Estimates for ideal, clean interfaces

Crystal  Method  Remark  Result
I4/m Ba2CaWO6(110) on F-43m ZnTe(100)  surrogate r2SCAN+rVV10  -  work of separation per unit area 1.19 J/m^2
Y(0001) on Pd2Si(0001) (Fe2P structure)  surrogate r2SCAN+rVV10  this method has passed no lab check, and failed one on pairs that react  interface separation energy 3.52 J/m^2
P6$_4$22 TaSi$_2$ (10$\bar{1}$0)/P6/mmm YB$_2$ (10$\bar{1}$1) interface  surrogate r2SCAN+rVV10  -  work of separation per unit area 3.5 J/m^2
P6$_3$/mcm Y$_5$Si$_3$ (0001)/Pm$\bar{3}$m CoAl (110) interface  surrogate r2SCAN+rVV10  -  work of separation per unit area 2.64 J/m^2
Fdd2 PdF$_4$ (100)/Fd$\bar{3}$m Si (100) interface  surrogate r2SCAN+rVV10  -  work of separation per unit area 4.76 J/m^2
P63/mmc Ru2B3(10-12) on Fm-3m LiF(100)  surrogate r2SCAN+rVV10  this method failed a lab check: work of separation  work of separation per unit area 0.67 J/m^2
P63/mmc Zr2InN(0001) on Pm-3m YbHg(110)  surrogate r2SCAN+rVV10  -  work of separation per unit area 2.54 J/m^2
Ti-terminated Ti$_5$Si$_3$ (10$\bar{1}$1)–Sr (001) interface  surrogate r2SCAN+rVV10  this method has passed no lab check, and failed one on pairs that react  interface separation energy 1.68 J/m^2
P6/mmm YCu$_5$ (0001)/P$\bar{3}$m1 BaMg$_2$Bi$_2$ (0001) interface  surrogate r2SCAN+rVV10  this method failed a lab check: work of separation  work of separation per unit area 2.02 J/m^2
P-3m1 Ta2C(10-10) on C2/m Ga4GeO8(20-1)  surrogate r2SCAN+rVV10  this method failed a lab check: work of separation  work of separation per unit area 1.93 J/m^2
R-3m Bi(01-12) on P6/mmm MgB2(10-11)  surrogate r2SCAN+rVV10  -  work of separation per unit area 1.29 J/m^2
Sn-terminated SrSnO$_3$ (010)–Ir (111) interface  surrogate r2SCAN+rVV10  this method failed a lab check: a work of adhesion's change between two substrates  interface separation energy 2.13 J/m^2
Fm$\bar{3}$m TaC (100)/Cmcm FeAl$_6$ (111) interface  surrogate r2SCAN+rVV10  -  work of separation per unit area 1.88 J/m^2
P$\bar{3}$m1 Sc$_2$C (01$\bar{1}$1)/Im$\bar{3}$m K (111) interface  surrogate r2SCAN+rVV10  -  work of separation per unit area 0.55 J/m^2
Pm$\bar{3}$m KZnF$_3$ (110)/P$\bar{4}$2m AgIn$_5$Se$_8$ (001) interface  surrogate r2SCAN+rVV10  -  work of separation per unit area 0.28 J/m^2
P2$_1$3 CoSi (100)/P$\bar{3}$m1 Mg$_3$Nb$_6$O$_{11}$ (01$\bar{1}$2) interface  surrogate r2SCAN+rVV10  this method failed a lab check: work of separation  work of separation per unit area 2.01 J/m^2
Pnma Ca$_3$AsN (100)/Pm$\bar{3}$m PbTiO$_3$ (110) interface  surrogate r2SCAN+rVV10  -  work of separation per unit area 1.42 J/m^2
Pm$\bar{3}$m TiRu (100)/P4$_2$/mnm V$_8$N (110) interface  surrogate r2SCAN+rVV10  -  work of separation per unit area 5.97 J/m^2
Fm$\bar{3}$m Ca (110)/Pnnm FeSe$_2$ (101) interface  surrogate r2SCAN+rVV10  this method failed a lab check: work of separation  work of separation per unit area 2.35 J/m^2
P$\bar{6}$2m TaN (10$\bar{1}$0)/Pm$\bar{3}$m YZn (100) interface  surrogate r2SCAN+rVV10  -  work of separation per unit area 3.89 J/m^2
Pm$\bar{3}$m YMg (100)/I4/mcm Hf$_2$Si (211) interface  surrogate r2SCAN+rVV10  -  work of separation per unit area 2.48 J/m^2
C2/c Ba$_2$ZnO$_3$ (001)/P$\bar{4}$m2 Ga$_2$AsP (001) [zincblende (100)] interface  surrogate r2SCAN+rVV10  -  work of separation per unit area 1.06 J/m^2
C2/c Ta6S(001) on Cmcm Pd3S(001)  surrogate r2SCAN+rVV10  -  work of separation per unit area 4.65 J/m^2
Fm-3m ThGe(100) on Im-3m Na(110)  surrogate r2SCAN+rVV10  -  work of separation per unit area 0.83 J/m^2
P6$_3$/mmc ScTe (10$\bar{1}$1)/P6/mmm NbAu$_2$ (10$\bar{1}$0) interface  surrogate r2SCAN+rVV10  -  work of separation per unit area 2.65 J/m^2
Pm$\bar{3}$n Nb$_3$Pt (110)/Fm$\bar{3}$m ZrO$_2$ (110) interface  surrogate r2SCAN+rVV10  this method failed a lab check: work of separation  work of separation per unit area 2.85 J/m^2
Mo$_2$N (001)–Al (111) interface  surrogate r2SCAN+rVV10  this method has passed no lab check, and failed one on pairs that react  interface separation energy 2.92 J/m^2
LaInO$_3$ (001)–TiAl (101) interface  surrogate r2SCAN+rVV10  this method failed a lab check: a work of adhesion's change between two substrates  interface separation energy 3.04 J/m^2
P6$_3$/mmc Zr (10$\bar{1}$0)/R$\bar{3}$m CuCrO$_2$ (11$\bar{2}$0) interface  surrogate r2SCAN+rVV10  this method failed a lab check: work of separation  work of separation per unit area 3.91 J/m^2
P4/nmm AgLaOS (001)/P$\bar{4}$m2 Si$_3$Ge (110) [diamond structure (100)] interface  surrogate r2SCAN+rVV10  -  work of separation per unit area 2.36 J/m^2
P6/mmm VB2(10-12) on P4/mmm PdHg(101)  surrogate r2SCAN+rVV10  -  work of separation per unit area 2.67 J/m^2
LiF (110)–La (111) interface  surrogate r2SCAN+rVV10  this method failed a lab check: a work of adhesion's change between two substrates  interface separation energy 0.69 J/m^2